compound	symmetry	method	remark	result
Ba2NdMoO6	C2/m, monoclinic	ML-r²SCAN+U	4f moments left out	site magnetic moment (max.) 0.6 Bohr magnetons
Mn5Co3	Cmmm, orthorhombic	ML-r²SCAN	-	CIE 1976 lightness 79
YBi3	Im-3, cubic	ML-r²SCAN+rVV10	-	elastic stiffness constant C11 75 GPa
KNaEr2Ti4O12	Pmc21, orthorhombic	ML-HSE	-	D_calc 5.7 g/cm^3